Estimated by a model fitted to DFT

Q: What does ML-predicted DFT-HSE06 give for Co diffusing interstitially in zinc-blende GaAs (net charge 0)?
A: The migration barrier is 0.28 eV.

Task: estimate the estimated DFT-HSE06 result for Cr diffusing interstitially in zinc-blende BAs (triply positive).
Answer: migration barrier 2.44 eV

Task: estimate the ML-predicted DFT-r2SCAN result for Fe diffusing interstitially in tetragonal ZrO2 (singly positive).
Answer: migration barrier 1.85 eV

Q: What does ML-estimated DFT-r2SCAN give for In migration by the interstitial mechanism in WSe2 in P63/mmc (bulk 2H, charge +3)?
A: The migration barrier is 1.38 eV.

Q: What does ML-estimated DFT-HSE06 give for diffusion of O-site Se via O vacancies in wurtzite BeO (net charge 0)?
A: The migration barrier is 5.35 eV.

Task: estimate the estimated DFT-r2SCAN result for Se migration by the vacancy mechanism in Ge in Fd-3m (diamond-cubic, on Ge's site, paired with a vacancy of Ge, charge +1).
Answer: migration barrier 1.39 eV

Q: What does ML-predicted DFT-HSE06 give for S migration by the interstitial mechanism in GaN in P63mc (wurtzite, charge -2)?
A: The migration barrier is 1.52 eV.

Q: What does ML-estimated DFT-HSE06 give for diffusion of Si-site In via Si vacancies in 3C-SiC (doubly negative)?
A: The migration barrier is 4.37 eV.

Task: estimate the ML-DFT-r2SCAN result for diffusion of Zn-site Nb via Zn vacancies in zinc-blende ZnTe (singly negative).
Answer: migration barrier 1.54 eV

Task: estimate the ML-DFT-r2SCAN result for diffusion of Ni-site Cl via Ni vacancies in fcc Ni.
Answer: migration barrier 1.09 eV

Q: What does surrogate DFT-r2SCAN give for As diffusing interstitially in zinc-blende GaP (triply positive)?
A: The migration barrier is 1.44 eV.

Task: estimate the surrogate DFT-r2SCAN result for diffusion of Rh-site Zr via Rh vacancies in fcc Rh.
Answer: migration barrier 1.94 eV

Task: estimate the estimated DFT-r2SCAN result for Sn diffusing interstitially in θ-Al2O3 (doubly positive).
Answer: migration barrier 1.23 eV

Q: What does ML-DFT-r2SCAN give for Se migration by the interstitial mechanism in HfO2 in P21/c (monoclinic, charge 0)?
A: The migration barrier is 1.8 eV.

Q: What does ML-predicted DFT-r2SCAN give for As diffusing interstitially in diamond-cubic C (singly positive)?
A: The migration barrier is 4.29 eV.

Task: estimate the surrogate DFT-r2SCAN result for N diffusing interstitially in zinc-blende AlAs (triply negative).
Answer: migration barrier 1.61 eV